Read every value below as a machine-learned estimate of what the stated method would give, not as a calculation or measurement. Some random noise has been added.

The entry for a bismuth–nitrogen defect pair (Bi$_{Sn}$–N$_{O}$) in rutile SnO$_{2}$ records the surrogate HSE06 binding energy E$_{b}$ (positive if bound) for neutral pair from neutral constituents as about 2.40 eV.
For the Zr–La complex (ZrSi–LaSi) in zinc-blende Si$_{0.5}$Ge$_{0.5}$ (F-43m, no. 216, ordered mixed crystal), surrogate HSE06 gives the binding energy (isolated defects minus complex) for neutral defects as 1.80 eV.
When a platinum–silver defect pair (Pt(i)–Ag(Ga)) in zinc-blende gallium monophosphide (F-43m, No. 216) is treated with surrogate HSE06, the E_bind for neutral pair from neutral constituents (positive means attraction) is about 2.3 eV.
For the NiAl(110)/B-terminated ZrB₂(0001) stack with 1/2 ML of S between the layers (remark: not checked against measurements), the film-substrate work of separation (including relaxation, with the impurity remaining on the surface where it is more stable) at the surrogate r2SCAN level of theory is 0.5 J/m^2.
